# Predictions of a model fitted to DFT for possibly hypothetical materials (not calculations)

Compound	Symmetry	Case	Method	Remark	Result
Ti2BSi3	Amm2	(111) surface	ML-r²SCAN	-	adsorption energy of H by r2SCAN -0.52 eV
Pt15Pd15Bi2Sn8 (211) surface	I4/mcm	-	ML-r²SCAN	-	surface energy 1.37 J/m²
InLa2 (101) surface	Pnma	-	ML-r2SCAN+rVV10	-	work function 3.12 eV
Pd4Ag2CuCoF16	P3m1	-	ML-HSE	-	predicted band gap 0.18 eV
hexagonal close-packed thallium	-	dilute limit of Zn doping	ML-r²SCAN	-	heat of solution from its element 0.49 eV
W on 4H-SiC(0001)	-	-	ML-r²SCAN	-	interface energy 2.52 J/m²
monolayer ZrSe2 on ZrSiTe	-	-	ML-r2SCAN+rVV10 with HSE06 band edges	this method failed a lab check	electron barrier 0.28 eV
Ir12Co3Mn	P4/mmm	-	ML-r²SCAN	-	bulk modulus 308 GPa